Estimates, from a fitted model

# ML-estimated band gap [eV]; ML-estimated Debye temperature [K]
Pd<sub>0.92</sub>Mn<sub>0.08</sub>O: 0.73 333
Cd<sub>0.08</sub>Zn<sub>7.92</sub>Se<sub>7</sub>S: 2.7 277
CoGe<sub>3</sub>P<sub>3</sub>: 0.9 467
Tl<sub>4</sub>PbSe<sub>2.6</sub>O<sub>0.4</sub>: 0.57 115
CrTb<sub>4</sub>BrO<sub>7</sub>: 2.8 375
Hg<sub>3</sub>Ti<sub>2</sub>Tl<sub>2</sub>O<sub>8</sub>: 2.8 189
Rb<sub>4</sub>Cu<sub>9</sub>Sb<sub>4</sub>O<sub>12</sub>: 2.2 231
Te<sub>0.98</sub>S<sub>0.02</sub>: 0.39 150
Sn<sub>0.92</sub>Al<sub>0.08</sub>O<sub>2</sub>: 4.0 552
Ge<sub>0.25</sub>Te<sub>0.2</sub>Pb<sub>0.75</sub>S<sub>0.8</sub>: 0.9 177
ScTmO<sub>3</sub>: 5.9 511
Zn<sub>0.76</sub>Mn<sub>0.24</sub>Te: 2.2 207
KCrP2S6: 1.8 225
Ag<sub>3</sub>As<sub>0.6</sub>Sb<sub>0.4</sub>S<sub>3</sub> (R3c, no. 161): 2.0 134
TlScEuS<sub>3</sub>: 1.5 238
I-4 ZnAg2GeS4: 2.5 251